{"compound": "Sr3LaTi2O8", "space_group": "P1", "method": "ML-r²SCAN+U", "electron effective mass [m_0]": 1.52}
{"compound": "AlNiRhSc", "space_group": "F4̄3m", "method": "ML-DFT (r2SCAN)", "plasma energy [eV]": 5.27}
{"compound": "Sr2SnGeSe4", "space_group": "P2/m", "method": "ML-G0W0 with spin-orbit coupling", "predicted E_g [eV]": 1.71}
{"compound": "GaAl7O12", "space_group": "R-3", "system": "Co on Ga's site", "method": "ML-hybrid DFT (HSE06)", "remark": "further charges may be stable", "trap level E_t − E_v (-/0) [eV]": 3.13}